Read every value below as a machine-learned estimate of what the stated method would give, not as a calculation or measurement. Some random noise has been added.

In the case of Ni on Si's site next to Pt on Si's site in 3C-SiC (F-43m), the binding energy (positive if they attract) (between neutral defects) from surrogate HSE06 is 0.9 eV.
System: ruthenium aluminide (110) in contact with nickel germanide (011) across an interface containing an amount of sulfur equivalent to 0.68 ML (remark: this method has passed no lab check, and failed one on pairs that react); functional: surrogate r2SCAN+rVV10; relaxed work of separation (impurity left on the energetically preferred surface): 0.96 J/m².
Within the surrogate HSE06 approximation, the pair binding energy (neutral defects, positive means attraction) for C on Ge's site next to Ni on Si's site in zinc-blende SiGe (F-43m, an ordered alloy) takes the value 0.4 eV.
The table lists the surrogate HSE06 pairing energy (energy cost of separating the pair) for neutral defects for a fluorine–tungsten defect pair (F(i)–W(i)) in cubic BAs as about 1.50 eV.
In the surrogate HSE06 description of a nearest-neighbor C$_{O}$–Ta$_{i}$ pair in bromellite (beryllia), the binding energy (positive if they attract) (between neutral defects) is 8.57 eV.
For the Mo3Ga/silicon(111) heterointerface hosting one vanadium atom in an interstitial position (remark: an idealized interface), we find the surrogate r2SCAN segregation energy (dopant energy at the best interface site minus that inside the semiconductor) to be -2.1 eV.
